Estimated by a model fitted to DFT

| compound | space group | case | theory | result |
|---|---|---|---|---|
| HfO2 | Pca21 | one W atom in place of a host Hf atom immediately neighbouring the O interstitial | ML-predicted HSE06 | binding energy (positive if they attract) (W_Hf(-3) + O_i(-2) → W_Hf–O_i(-5)) -0.22 eV |
| sapphire (Al2O3) | - | W on Al's site next to interstitial Na | ML-predicted HSE06 | reaction energy gain for W_Al(-1) + Na_i(+1) → W_Al–Na_i(0) 0.99 eV |
| β-Ga2O3 | - | complex of carbon replacing a gallium atom and iron at a gallium site | ML-HSE06 | defect-pair binding energy for C_Ga(+1) + Fe_Ga(+1) → C_Ga–Fe_Ga(+2) 0.18 eV |
| diamond cubic Si | Fd-3m | complex of F at an interstitial site and Se substituting for Si at nearest-neighbour separation | surrogate HSE06 | pair binding energy for a Fermi level at mid-gap 1.16 eV |